A fitted model's guesses:

With ML-r²SCAN, we obtain for monoclinic ScZr15Si16 in Cm, monoclinic an estimated electronic band gap of 0.00 eV. With ML-r²SCAN+rVV10, we obtain for monoclinic Sn2SiO6 in Cm, monoclinic an estimated electronic band gap of 2.40 eV. With ML-r²SCAN+rVV10, we obtain for Fm-3m HoAs(100) on Fm-3m SrO(100), fit 2 (remark: this method failed a lab check) a W_sep of 0.68 J/m^2. Calculations on monoclinic Zn2GeF8 in C2/m, monoclinic with ML-r²SCAN+U yield a bulk elastic modulus of 85 GPa. Calculations on the CuAl/Ga2AsSb(001) contact with ML-r²SCAN with HSE06 band edges (remark: this method failed a lab check) yield an electron injection barrier of 0.06 eV. With ML-r²SCAN+rVV10 with HSE06 band edges, we obtain for the rhombohedral Bi2Te3(0001)/tetragonal ZnP2(001) heterojunction a VBM of the film relative to the substrate of -0.19 eV. With ML-r²SCAN, we obtain for ZrO2 with a crystalline Ta3TiC4 overlayer (remark: a learned potential made the glass; this method failed a lab check) an effective work function of the metal on the dielectric of 3.97 eV. Calculations on tetragonal Ti4CrSi3 in I4/mcm, tetragonal with ML-GGA-PBEsol yield a bulk elastic modulus of 165 GPa. Calculations on Ag(i) in orthorhombic CaGaO(BO3) in Ccc2, orthorhombic (at the defect's most favorable μ limit) with ML-r²SCAN with HSE06 band edges (remark: further charges may be stable) yield a ΔH_f (E_F = E_VBM + E_g/2) of 1.61 eV. Calculations on InCrSbF6 in P1 with ML-r²SCAN+U+rVV10 yield an effective mass (holes) of 6.5 m_e. Calculations on trigonal CsFe(SO4)2 in P-3, trigonal with ML-r²SCAN, quasi-harmonic to first order yield a r²SCAN orientation-averaged coefficient of linear thermal expansion at 300 K of 19.6 ppm/°C. With ML-r²SCAN, we obtain for amorphous Al67Si26Ti7 oxide (remark: a learned potential made the glass) an energy of formation per atom of -3.07 eV/atom. Calculations on the GaN/Ta0.6Ru0.4O2.3 interface with ML-r²SCAN with hybrid band edges (remark: a learned potential made the glass; this method failed a lab check) yield a conduction band offset (insulator relative to the semiconductor) of 0.72 eV. Calculations on V(Sn) in monoclinic Cu3Sn2S2O11 in C2/c, monoclinic (at the defect's most favorable μ limit) with ML-r²SCAN with HSE06 band edges (remark: further charges may be stable) yield a ΔH_f (E_F = E_VBM + E_g/2) of 0.70 eV. Calculations on hexagonal Na2Mo6Mg9 in P-62m, hexagonal with ML-r²SCAN yield a shear modulus μ of 26.2 GPa. Calculations on AgTaO3/K0.5Ag0.5Ta0.75Nb0.25O3 on NdGaO3(001) with an ML model of a dielectric-dependent hybrid + SOC (remark: this method failed a lab check) yield a CBM of the second layer relative to the first layer of -0.39 eV. Calculations on monolayer MoTe2 on Au(110) with ML-r²SCAN+rVV10 yield an unrelaxed work of adhesion of 0.91 J/m^2. Calculations on non-crystalline silicon lanthanum titanium oxide (Si0.63La0.25Ti0.12O1.875) with ML-r²SCAN (remark: a learned potential made the glass) yield an estimated energy gap including band tails of 3.53 eV. Calculations on tetragonal Gd2Zn2O5 in I4122, tetragonal with ML-r²SCAN yield a formation enthalpy of -2.68 eV/atom. With ML-r²SCAN, we obtain for Be16C8SeN16O7 in Pmn21 a static dielectric constant κ of 6.9. Calculations on amorphous Se oxynitride with 23% N with ML-r²SCAN (remark: a learned potential made the glass) yield an energy of formation per atom of -1.17 eV/atom. With ML-r²SCAN, we obtain for trigonal YbPt3 in P3221, trigonal a shear modulus μ of 59 GPa. With ML-r²SCAN, we obtain for monoclinic K3AlGe2O7 in C2/c, monoclinic (absolute temperature 300 K) a monoisotopic lattice thermal conductivity of 1.38 W/mK. Calculations on Mn and Zn on each other's sites in Mn3ZnF in Pm-3m (charge: 0) with ML-r²SCAN yield an energy cost of swapping two nearby atoms of 0.96 eV. With ML-GGA-PBEsol, we obtain for the (111) face of cubic RhBe3 in Pm-3m, cubic a work function Φ of 5.10 eV. Calculations on the (112) face of tetragonal PdIr in I41/amd, tetragonal with ML-r²SCAN yield a work function Φ of 5.34 eV. With ML-r²SCAN, we obtain for silver dissolved at low concentration in cubic Ir (iridium) in Fm-3m, cubic a heat of solution with respect to the pure elemental solute of 1.61 eV. With ML-r²SCAN, we obtain for monoclinic Lu12Zr10VBiO42 in Cm, monoclinic a bulk elastic modulus of 161 GPa. Calculations on orthorhombic Ba(VO)2(PO4)2 in Fdd2, orthorhombic with ML-r²SCAN+U (remark: without LO-TO splitting) yield a maximum zone-center phonon frequency (no LO-TO splitting) of 1143 cm⁻¹. Calculations on neutral V(S) in orthorhombic CoInZrS3 in Cmcm, orthorhombic (in the sulfur-rich limit) with ML-r²SCAN+rVV10 yield a ΔE_f of 3.13 eV. Calculations on La6Mg5Zn in Cmmm with ML-r²SCAN yield a formation enthalpy of -0.14 eV/atom. Calculations on rhombohedral Fr2Rb2MnBi2Cl12 in R-3m, rhombohedral with ML-HSE yield an estimated electronic band gap of 3.88 eV.